Estimates from a network trained on simulations for known or invented materials (not first-principles results)

BaHf2ZnCrO9 (space group C2), at 300 K
functional: ML-DFT (r2SCAN)
isotopically pure lattice thermal conductivity: 1.73 W/(m K)

In4GaAgS8 (space group P-42m)
functional: ML-DFT (r2SCAN)
mean lattice thermal conductivity with one isotope of each element at 300 K by the Boltzmann equation in r2SCAN: 2.15 W/(m K)

Cs2Sb4O11 (space group R-3c)
functional: ML-DFT (r2SCAN)
mean lattice thermal conductivity with one isotope of each element at 300 K by the Boltzmann equation in r2SCAN: 3.3 W/(m K)

AlGaSb2 (space group I-42d), absolute temperature 300 K
functional: ML-r2SCAN+rVV10
isotopically pure lattice thermal conductivity: 42 W/(m K)

Ga3Cs5Se7 (space group P2_1/m)
functional: ML-r2SCAN+rVV10
mean lattice thermal conductivity with one isotope of each element at 300 K by the Boltzmann equation in r2SCAN: 0.302 W/(m K)

Sr2PdO4 (space group Pbam), temperature: 300
functional: ML-DFT (r2SCAN)
mean lattice thermal conductivity with one isotope of each element at 300 K by the Boltzmann equation in r2SCAN: 10.5 W/(m K)

AuCa2SbO6 (space group P2_1/c), absolute temperature 300 K
functional: ML-DFT (r2SCAN)
isotopically pure lattice thermal conductivity: 5.5 W/(m K)

RaMgC2O6 (space group R-3m), temperature: 300
functional: ML-DFT (r2SCAN)
mean lattice thermal conductivity with one isotope of each element at 300 K by the Boltzmann equation in r2SCAN: 1.81 W/(m K)

Tl8SeSBr4 (space group I-4), absolute temperature 300 K
functional: ML-DFT (r2SCAN)
isotopically pure lattice thermal conductivity: 0.320 W/(m K)

GaSc2BS6 (space group P31c), temperature: 300
functional: ML-DFT (r2SCAN)
mean lattice thermal conductivity with one isotope of each element at 300 K by the Boltzmann equation in r2SCAN: 5.5 W/(m K)

Cs8LaCe6YS16 (space group R3m), at 300 K
functional: ML-r2SCAN+rVV10
isotopically pure lattice thermal conductivity: 1.83 W/(m K)

Mg3CaO4 (space group Pmmm)
functional: ML-DFT (r2SCAN)
mean lattice thermal conductivity with one isotope of each element at 300 K by the Boltzmann equation in r2SCAN: 10.6 W/(m K)

Ni3ZrRa2F14 (space group C2/c), absolute temperature 300 K
functional: ML-r2SCAN+U
isotopically pure lattice thermal conductivity: 1.35 W/(m K)

La2Mg2Te7Se16 (space group P-1)
functional: ML-r2SCAN+rVV10
mean lattice thermal conductivity with one isotope of each element at 300 K by the Boltzmann equation in r2SCAN: 0.67 W/(m K)

In2BePo4 (space group I-4)
functional: ML-r2SCAN+rVV10
mean lattice thermal conductivity with one isotope of each element at 300 K by the Boltzmann equation in r2SCAN: 3.02 W/(m K)

V4CrNiO12 (space group P1), absolute temperature 300 K
functional: ML-r2SCAN+U
isotopically pure lattice thermal conductivity: 3.3 W/(m K)

Ca4TiSn3Si12O36 (space group P312)
functional: ML-DFT (r2SCAN)
mean lattice thermal conductivity with one isotope of each element at 300 K by the Boltzmann equation in r2SCAN: 3.5 W/(m K)

Sn2MgSe4 (space group C2), temperature: 300
functional: ML-r2SCAN+rVV10
mean lattice thermal conductivity with one isotope of each element at 300 K by the Boltzmann equation in r2SCAN: 1.05 W/(m K)

Ag3Sc4As3S12 (space group I2_12_12_1), absolute temperature 300 K
functional: ML-DFT (r2SCAN)
isotopically pure lattice thermal conductivity: 0.73 W/(m K)

NiHgMg2Se4 (space group I-42m), absolute temperature 300 K
functional: ML-DFT (r2SCAN)
isotopically pure lattice thermal conductivity: 2.11 W/(m K)

TiHg2SiP4 (space group F-43m)
functional: ML-DFT (r2SCAN)
mean lattice thermal conductivity with one isotope of each element at 300 K by the Boltzmann equation in r2SCAN: 3.09 W/(m K)

VB2S4 (space group C2/c), absolute temperature 300 K
functional: ML-r2SCAN+U
isotopically pure lattice thermal conductivity: 29.8 W/(m K)

BiAcO2Te (space group I4mm), absolute temperature 300 K
functional: ML-DFT (r2SCAN)
isotopically pure lattice thermal conductivity: 1.89 W/(m K)

SnHg3Ag9Sb3S13 (space group R3), temperature: 300
functional: ML-DFT (r2SCAN)
mean lattice thermal conductivity with one isotope of each element at 300 K by the Boltzmann equation in r2SCAN: 0.243 W/(m K)